{"formula": "monoclinic Sr2NbN3", "sg": "#15", "case": "Ti_{Nb}", "xc": "ML-HSE06", "remark": "further charges may be stable", "transition level above valence band (0/-1) [eV]": 0.71}
{"formula": "C9H9CrNO7", "sg": "Cc", "case": "(010) surface", "xc": "ML-r²SCAN", "ionization energy [eV]": 5.56}
{"formula": "tetragonal HfTiIrAu", "sg": "#99", "xc": "ML-r²SCAN", "plasma frequency [eV]": 4.22}
{"formula": "amorphous Si43Ca42Al15 oxide", "xc": "ML-r2SCAN+rVV10", "remark": "a learned potential made the glass", "Young's modulus [GPa]": 76}
{"formula": "melt-quenched amorphous Si0.96Sc0.04O1.25N0.49", "xc": "ML-r²SCAN", "remark": "a learned potential made the glass", "formation energy [eV/atom]": -2.32}
{"formula": "monoclinic Ca2Ru3O8 (13-2)", "sg": "#12", "xc": "ML-r²SCAN", "ionization energy [eV]": 4.68}
{"formula": "rhombohedral K2Zn2CoSO7", "sg": "#146", "xc": "ML-HSE06", "predicted band gap [eV]": 4.10}
{"formula": "rhombohedral MgHgTe2", "sg": "#160", "case": "Hg–Mg antisite pair, charge: 0", "xc": "ML-r²SCAN", "energy to exchange two nearby atoms [eV]": -0.03}
{"formula": "NdSb(100)/CaO(100)", "xc": "ML-r2SCAN+rVV10 with HSE06 band edges", "remark": "this method failed a lab check; 4f levels left out", "electron barrier [eV]": 2.41}
{"formula": "orthorhombic Mg3Zn2TeSe4", "sg": "#44", "xc": "ML-r2SCAN+rVV10", "remark": "without LO-TO splitting", "highest zone-center phonon frequency [cm-1]": 310}
{"formula": "Sb2(CrO3)2(CrO4)", "sg": "C2/c", "xc": "ML-GW (G₀W₀@r2SCAN)", "predicted band gap [eV]": 0.86}
{"formula": "orthorhombic Gd4C2Cl5 (010)", "sg": "#71", "xc": "ML-r2SCAN+D4", "work function [eV]": 3.18}
{"formula": "Al3Ba on amorphous SiO2", "xc": "ML-r²SCAN", "remark": "a learned potential made the glass; this method failed a lab check", "effective work function [eV]": 2.94}
{"formula": "rhombohedral Ti2FeNiSb2", "sg": "#160", "case": "Al_{Ti}", "xc": "an ML model of the study of a defect (r2SCAN, against HSE06's band edges)", "remark": "further charges may be stable", "defect's formation energy in mid-gap, under the growth that favours it [eV]": 0.73}
{"formula": "Mg3Mn2Fe5Ge5", "sg": "Pm", "xc": "ML-r²SCAN", "predicted band gap [eV]": 0.00}
{"formula": "hexagonal Sc3CuC2", "sg": "#194", "xc": "ML-r²SCAN", "shear modulus [GPa]": 51}
{"formula": "ScB12 on Ge(001)", "xc": "ML-r²SCAN", "interface energy [J/m²]": 1.52}
{"formula": "orthorhombic thallium pentasulfide", "sg": "#19", "xc": "ML-r²SCAN", "mean electron effective mass [m_e]": 1.23}
{"formula": "tetragonal Cr4NbW2O14", "sg": "#102", "xc": "ML-r2SCAN+U", "predicted band gap [eV]": 1.22}
{"formula": "orthorhombic CeCoO3 (012)", "sg": "#63", "case": "from the bulk band edges", "xc": "ML-r2SCAN+U", "ionization energy [eV]": 5.44}
{"formula": "melt-quenched amorphous HfO2–SrO–Al2O3–BaO (39.1 mol% HfO2, 25.7 mol% SrO, 11.7 mol% Al2O3, 23.5 mol% BaO)", "xc": "ML-r2SCAN+rVV10", "remark": "a learned potential made the glass", "density [g/cm³]": 6.03}
{"formula": "a-SiO2 covered by Sn3Sc", "xc": "ML-r²SCAN", "remark": "a learned potential made the glass; this method failed a lab check", "effective work function [eV]": 3.99}
{"formula": "Ta2VC2", "sg": "C2/c", "xc": "ML-r²SCAN", "formation energy [eV/atom]": -0.63}
{"formula": "amorphous SiO2/HfO2 with a mixed-oxide dipole layer (50% Pa, 50% Ti, 3.6×10¹⁴ cations/cm²)", "xc": "ML-r²SCAN", "remark": "a learned potential made the glass; this method failed a lab check; the HfO2 is largely crystalline", "threshold shift [V]": -0.150}